Estimates from a network trained on simulations for real and hypothetical materials

With ML-r2SCAN, we obtain for the (101) surface of ZnGaAl2GeN5 [P21] a valence band maximum below the vacuum level of 5.66 eV.

Calculations on a NaCdSeCl(210) slab [No. 62] with ML-r2SCAN yield a valence band maximum below the vacuum level of 5.75 eV.

Calculations on a LiCr(SeO4)2(20-1) slab [No. 12] with ML-r2SCAN yield a valence band maximum below the vacuum level of 7.58 eV.

Calculations on the (001) surface of AlSbTe [Pnma] with ML-r2SCAN+rVV10 yield a valence band maximum below the vacuum level of 5.19 eV.

With ML-r2SCAN+rVV10, we obtain for a Na2HfTi2Sn2Te15(001) slab [No. 2] a valence band maximum below the vacuum level of 4.84 eV.

With ML-r2SCAN+rVV10, we obtain for a FeC3O3S(110) slab [No. 2] a valence band maximum below the vacuum level of 6.44 eV.

With ML-r2SCAN+U, we obtain for an AlTiB2O6(10-1) slab [No. 15] a valence band maximum below the vacuum level of 4.86 eV.

Calculations on the (103) surface of Mg4Te3S [Pmm2] with ML-r2SCAN yield a valence band maximum below the vacuum level of 5.95 eV.

With ML-r2SCAN, we obtain for a Sr2P2Se6(100) slab [No. 14] a valence band maximum below the vacuum level of 5.68 eV.

With ML-r2SCAN+rVV10, we obtain for a NaTl4SbSe2Br16(111) slab [No. 225] a valence band maximum below the vacuum level of 6.68 eV.

Calculations on a NbOI2Br(001) slab [No. 12] with ML-r2SCAN+rVV10 yield a valence band maximum below the vacuum level of 6.21 eV.

Calculations on a Lu2O3(20-1) slab [No. 12] with ML-r2SCAN+rVV10 yield a valence band maximum below the vacuum level of 6.62 eV.

Calculations on a NaCd4BiAs4(11-1) slab [No. 10] with ML-r2SCAN+rVV10 yield a valence band maximum below the vacuum level of 4.24 eV.

Calculations on an ordered Sn0.5Si0.5F3(31-3) slab [No. 15] with ML-r2SCAN yield a valence band maximum below the vacuum level of 8.51 eV.

With ML-r2SCAN, we obtain for a La2O3(71-1) slab [No. 12] a valence band maximum below the vacuum level of 5.17 eV.

With ML-r2SCAN+rVV10, we obtain for a CdGa4Sb4S(120) slab [No. 82] a valence band maximum below the vacuum level of 4.88 eV.

Calculations on a Mg2GeO4(110) slab [No. 74] with ML-r2SCAN+rVV10 yield a valence band maximum below the vacuum level of 6.02 eV.

With ML-r2SCAN, we obtain for the (10-14) surface of Al3Si2P3 [R3m] a valence band maximum below the vacuum level of 5.30 eV.

Calculations on a MnSiF6(10-1) slab [No. 15] with ML-r2SCAN+rVV10 yield a valence band maximum below the vacuum level of 7.63 eV.

Calculations on the (001) surface of Rb2PbFe2O6 [C2/m] with ML-r2SCAN yield a valence band maximum below the vacuum level of 1.65 eV.

Calculations on a GaSeI(010) slab [No. 62] with ML-r2SCAN+rVV10 yield a valence band maximum below the vacuum level of 6.19 eV.

Calculations on the (100) surface of Ra2BaSb2O8 [C2/c] with ML-r2SCAN yield a valence band maximum below the vacuum level of 4.75 eV.

Calculations on the (010) surface of Na3B5N6 [Cm] with ML-r2SCAN yield a valence band maximum below the vacuum level of 3.60 eV.

With ML-r2SCAN, we obtain for the (101) surface of GdW3Au3O15 [Cc] a valence band maximum below the vacuum level of 7.26 eV.

With ML-r2SCAN, we obtain for a Zn4ZrN4(01-1) slab [No. 2] a valence band maximum below the vacuum level of 4.44 eV.

Calculations on a BaTaSbO6(0001) slab [No. 149] with ML-r2SCAN+rVV10 yield a valence band maximum below the vacuum level of 4.81 eV.

With ML-r2SCAN, we obtain for a Cs2BiSb(100) slab [No. 14] a valence band maximum below the vacuum level of 2.17 eV.

Calculations on a PbBiZrNbO7(111) slab [No. 76] with ML-r2SCAN yield a valence band maximum below the vacuum level of 6.00 eV.

Calculations on the (100) surface of CsCuTaO4 [I-4] with ML-r2SCAN yield a valence band maximum below the vacuum level of 5.68 eV.

Calculations on an Ir4As4O11S(010) slab [No. 2] with ML-r2SCAN+D4 yield a valence band maximum below the vacuum level of 5.01 eV.

Calculations on an AgGaS2(100) slab [No. 140] with ML-r2SCAN yield a valence band maximum below the vacuum level of 6.03 eV.

With ML-r2SCAN+U+rVV10, we obtain for a CuSb2N4(11-20) slab [No. 155] a valence band maximum below the vacuum level of 5.49 eV.